Surrogate-model predictions

According to ML-estimated HSE06 hybrid DFT, Cu replacing Al complexed with Fe replacing Al in alpha-aluminum(III) oxide has a complex binding energy for Cu_Al²⁻ + Fe_Al⁰ -> (Cu_Al–Fe_Al)²⁻ (positive means attraction) of 0.36 eV. According to ML-estimated HSE06 hybrid DFT, an I substitutional complexed with a H interstitial in diamond-cubic germanium (remark: shallow levels aren't counted) has a (2+/0) level relative to the valence band maximum of 0.52 eV. According to estimated HSE06 hybrid DFT, Al on Hf's site next to interstitial O in monoclinic HfO2 (P21/c) has a complex binding energy for Al_Hf⁻ + Oᵢ⁺ -> (Al_Hf–Oᵢ)⁰ (positive means attraction) of 1.2 eV. According to estimated HSE06 hybrid DFT, Be on Al's site next to Ni on Al's site in zinc-blende AlAs (F-43m) has a complex binding energy for Be_Al⁻ + Ni_Al⁺ -> (Be_Al–Ni_Al)⁰ (positive means attraction) of 0.32 eV. According to ML-predicted HSE06 hybrid DFT, Hf on Ga's site next to Si on Ga's site in zinc-blende GaP (F-43m) has a complex binding energy for Hf_Ga⁺ + Si_Ga⁺ -> (Hf_Ga–Si_Ga)²⁺ (positive means attraction) of -0.31 eV. At the ML-predicted HSE06 hybrid DFT level, Mn replacing Hf complexed with Ta replacing Hf in ordered Hf₀.₅Zr₀.₅O₂ (Pc, no. 7) (atomically ordered alloy) (remark: shallow levels aren't counted) shows a (4-/6-) level relative to the valence band maximum of 5.53 eV. At the surrogate r2SCAN meta-GGA level, interstitial vanadium diffusion in wurtzite aluminium nitride (q = +1) shows a migration barrier of 2.37 eV. At the ML-predicted HSE06 hybrid DFT level, Be replacing Zn complexed with Sc replacing Ga in indium gallium zinc oxide (InGaZnO₄) (P2/m, no. 10) (atomically ordered alloy) shows a complex binding energy for Be_Zn⁰ + Sc_Ga⁰ -> (Be_Zn–Sc_Ga)⁰ (positive means attraction) of 0.11 eV. At the ML-predicted r2SCAN meta-GGA level, diffusion of Cd-site Cu via Cd vacancies in zincblende cadmium(II) telluride (q = -1) shows a migration barrier of 1.36 eV. According to estimated HSE06 hybrid DFT, Al replacing Ga complexed with Zn replacing Ga in CuAu-I ordered In₀.₅Ga₀.₅As (atomically ordered alloy) has a complex binding energy for neutral pair from neutral constituents (positive means attraction) of -0.02 eV. At the surrogate r2SCAN meta-GGA level, Crᵢ diffusion in bulk 2H-tungsten(IV) selenide (q = +1) shows a migration barrier of 0.85 eV. At the ML-predicted HSE06 hybrid DFT level, Cu on Si's site next to Ga on Si's site in α-quartz SiO2 (P3221) (remark: shallow levels aren't counted) shows a (-/2-) level relative to the valence band maximum of 2.81 eV. According to ML-estimated HSE06 hybrid DFT, P replacing Si complexed with a C vacancy in 3C-carborundum has a complex binding energy for P_Si⁺ + V_C²⁺ -> (P_Si–V_C)³⁺ (positive means attraction) of -0.74 eV. According to estimated HSE06 hybrid DFT, Ge replacing In complexed with S replacing O in bixbyite diindium trioxide (Ia-3, no. 206) has a complex binding energy for Ge_In⁺ + S_O²⁺ -> (Ge_In–S_O)³⁺ (positive means attraction) of -0.08 eV. At the surrogate HSE06 hybrid DFT level, Hf replacing Al complexed with In replacing La in rhombohedral perovskite lanthanum aluminium oxide (remark: shallow levels aren't counted) shows a (+/-) level relative to the valence band maximum of 5.3 eV. At the surrogate HSE06 hybrid DFT level, Lu replacing Si complexed with Ti replacing Si in sinoite (disilicon dinitride oxide) (remark: shallow levels aren't counted) shows a (-/2-) level relative to the valence band maximum of 5.15 eV.